Estimates only: a machine-learned model predicted what each named method would give, and no value below is a calculation or measurement. Some random noise has been added.

Note on a single Sc interstitial attached to the In3V cluster in Si: interstitial trapping energy (energy before capture minus energy after, neutral charge states throughout) with estimated HSE06 is about 1.43 eV.
Within estimated HSE06, the pairwise binding energy for the nearest-neighbour pair of substitutional O and Al occupying one Ge site in germanium (remark: all defects neutral) comes to 1.3 eV.
[estimated r2SCAN] The separation energy per unit area (after relaxation, impurity kept on the side that minimizes the energy) for the Re(0001)/AlN(11-20) (wurtzite structure) junction incorporating 3.7 atoms of O per square nanometre (remark: not checked against measurements) is 2.0 J/m2.
In estimated r2SCAN, the dopant segregation energy (best interface site relative to the semiconductor interior, negative if the interface is preferred) associated with the Ni interstitial in the interfacial region of NbGe2/Ge(110) (remark: an idealized interface) is -1.7 eV.
Next is the Li_Zr substitutional defect adjacent to Cu at a site normally held by Zr in zircon, ZrSiO4, where estimated HSE06 puts the pair binding energy (neutral charge states, negative if unbound) at about 0.40 eV.
We consider substitutional B on the Si site placed at the Sc-on-SiGe(001) interface (remark: an idealized interface), for which the estimated r2SCAN energy of segregation (dopant at the optimal interface site minus dopant in the semiconductor) is about -1.1 eV.
Within estimated r2SCAN, the interface segregation energy (lowest-energy interface site minus semiconductor bulk site) for Te substituting for Si at an interface site in the V3Ge (relaxed from COD 1538974)/Si(001) stack (remark: an idealized interface) comes to -1.62 eV.
The entry for P at a site normally held by Ge placed at the Ca5Si3 (relaxed from COD 1525743)-on-Ge(001) interface (remark: an idealized interface) records the estimated r2SCAN segregation energy (energy change on moving the dopant from inside the semiconductor to its most stable interface site) as -1.4 eV.
What does estimated r2SCAN give for the interface segregation energy of RhSi on Si(001) with an extra Au atom between lattice sites at the interface (remark: an idealized interface)? about -2.20 eV.
Checked the estimated HSE06 total binding energy for a vacancy with four Sn on neighbouring lattice sites in germanium (remark: all defects neutral) and got 2.4 eV.
Estimated HSE06 predicts the pair binding energy (neutral charge states, negative if unbound) for the 1NN complex of the Sc interstitial with As at a site normally held by O in TiO2 (P42/mnm) to be 0.9 eV.
For an overlayer of Ta(110) on Nb2O5(111) (B-type pentoxide structure) with 4.0 atoms of Al per square nanometre at the buried interface (remark: this method failed a lab check: a work of adhesion's change between two substrates), estimated r2SCAN+rVV10 gives the relaxed work of separation (cost per unit area of detaching the film, with the impurity on the more favourable face) as about 2.55 J/m².
The binding energy (neutral pair relative to its separate neutral parts, positive if bound) that estimated HSE06 assigns to an extra Ag atom between lattice sites directly beside interstitial Zn in SiGe is 0.8 eV.
The estimated r2SCAN+rVV10 result for the relaxed separation work of Cr(110)/YOF(0001) (rhombohedral oxyfluoride structure) with Cl at an areal density of 12.1 nm^-2 between film and substrate (remark: this method failed a lab check: a work of adhesion's change between two substrates) is 0.4 J/m².
We report the estimated HSE06 binding energy (energy released when two neutral defects form a neutral pair) for substitutional Br on the O site in the first coordination shell of P on the Al sublattice in α-Al2O3 as 0.3 eV.
The value we adopt for the estimated r2SCAN dopant segregation energy of an extra Pt atom between lattice sites at the Si(111) face beneath a layer of VGe2 (remark: an idealized interface) is -2.1 eV.
When interstitial F paired with an extra Sc atom between lattice sites at nearest-neighbour distance in bulk hexagonal BN is treated with estimated HSE06, the complex binding energy (sum of the two neutral formation energies minus that of the neutral pair) is about 5.0 eV.
